Ge(SO3)2 [P21/c], Au on O's site, in the growth that favours it most / ML-r²SCAN with HSE06 band edges (remark: further charges may be stable) / formation energy with the Fermi level at midgap 3.12 eV
Cd₂MgCs₂Te₄ [#2], cesium vacancy, in the growth that favours it most / ML-r²SCAN+rVV10 with HSE06 band edges (remark: further charges may be stable) / formation energy with the Fermi level at midgap 0.24 eV
WNa₆O₆ [#148], carbon atom occupying an oxygen lattice site, in the growth that favours it most / ML-r²SCAN with HSE06 band edges (remark: further charges may be stable) / formation energy with the Fermi level at midgap 3.59 eV
MoSeS (molybdenum sulfide selenide) [#164], tantalum atom occupying a molybdenum lattice site / an ML model of the study of a defect (r²SCAN+rVV10, against HSE06's band edges) (remark: further charges may be stable) / mid-gap defect formation energy in the most favourable chemical-potential limit -0.38 eV
SiTe₂ (silicon ditelluride) [#122], niobium atom occupying a silicon lattice site / an ML model of the study of a defect (r²SCAN, against HSE06's band edges) (remark: further charges may be stable) / mid-gap defect formation energy in the most favourable chemical-potential limit 1.80 eV
W₂InRbO₈ [#15], oxygen vacancy, in the growth that favours it most / ML-r²SCAN with HSE06 band edges (remark: further charges may be stable) / formation energy with the Fermi level at midgap 0.38 eV
Ag₃SO₄ [#225], nitrogen atom occupying an oxygen lattice site / an ML model of the study of a defect (r²SCAN, against HSE06's band edges, with one trapped carrier's self-interaction removed) (remark: further charges may be stable) / mid-gap defect formation energy in the most favourable chemical-potential limit 3.19 eV
Be₃SiGe₂AsP₂N₃ [#9], boron atom occupying a nitrogen lattice site, in the growth that favours it most / ML-r²SCAN with HSE06 band edges (remark: further charges may be stable) / formation energy with the Fermi level at midgap 3.41 eV